Estimates, from a fitted model

# ML-estimated ionization energy [electronvolts]
Rb₆Ta₄O₂₅ is 5.95
Se₀.₈S₀.₂ is 5.84
PbNa₀.₀₆Cu₀.₉₄SeF is 5.05
As₀.₀₂InSb₀.₉₈ is 4.84
BaSr₃Sn₇As₆P₂ is 3.99
NaSr₂CrGe₂O₈ is 4.78
SrTmTlS₃ is 5.05
Y₂Ge₃H₁₈ is 6.04
Al2B2NF9 is 10.10
Sr3ZnSiN4 is 2.67
CLi₆NSiCl₃ is 5.01
GeAs₂H₁₆C₆I₂ is 6.16
K₅Sn₄Sb₇ is 3.79
GdCd₃Sb₃ is 4.61
TmO₂ is 6.21
Na₂TlCl₃ is 6.53